NaWSbO5 (No. 14) by ML-r2SCAN -> single-crystal elastic constant C12 25 GPa
BaAl (No. 63) by ML-r2SCAN -> single-crystal elastic constant C12 8 GPa
GdHoNi6 (No. 166) by ML-r2SCAN -> single-crystal elastic constant C12 109 GPa
ScIrPtCu (No. 216) by ML-r2SCAN -> single-crystal elastic constant C12 179 GPa
TaSeI3 (No. 15) by ML-r²SCAN+rVV10 -> single-crystal elastic constant C12 9 GPa
Sr2Pd3AuSi4 (No. 115) by ML-r2SCAN -> single-crystal elastic constant C12 50 GPa
Th2O (No. 58) by ML-r2SCAN -> single-crystal elastic constant C12 67 GPa
ordered CaSe0.8S0.2 (No. 156) by ML-r2SCAN -> single-crystal elastic constant C12 35 GPa
Hf2V3Nb (No. 166) by ML-r2SCAN -> single-crystal elastic constant C12 107 GPa
SrAl2(AsO4)2F2 (No. 19) by ML-r2SCAN -> single-crystal elastic constant C12 67 GPa
M'-fergusonite holmium tantalate by ML-r2SCAN -> single-crystal elastic constant C12 103 GPa
La4Dy12YRh3 (No. 1) by ML-r2SCAN -> single-crystal elastic constant C12 30 GPa
ScRuSn2 (Cmcm) by ML-r2SCAN -> single-crystal elastic constant C12 70 GPa
Bi2Te2S2O13 (No. 2) by ML-r2SCAN -> single-crystal elastic constant C12 19 GPa
Mn2GaCr3S8 (R-3m) by ML-r²SCAN+U -> single-crystal elastic constant C12 64 GPa
Sr2ScSiO6 (I4/mmm) by ML-r²SCAN+U -> single-crystal elastic constant C12 89 GPa
La4Ta2Al4Si2Rh3 (P1) by ML-r2SCAN -> single-crystal elastic constant C12 68 GPa
Li4Al6Ni3Pd3 (No. 14) by ML-r2SCAN -> single-crystal elastic constant C12 76 GPa
SrPtO3 (C2/m) by ML-r2SCAN -> single-crystal elastic constant C12 74 GPa
MnZnNi3GePt3 (No. 36) by ML-r2SCAN -> single-crystal elastic constant C12 161 GPa
NdAgMnGeSe4 (C2) by ML-r²SCAN+rVV10 and r²SCAN -> single-crystal elastic constant C12 38 GPa
Y5B (R32) by ML-r2SCAN -> single-crystal elastic constant C12 28 GPa
Tb4Sc3BiSe8 (No. 71) by ML-r²SCAN+rVV10 -> single-crystal elastic constant C12 29 GPa
LiCaAl3N4 (No. 88) by ML-r2SCAN -> single-crystal elastic constant C12 82 GPa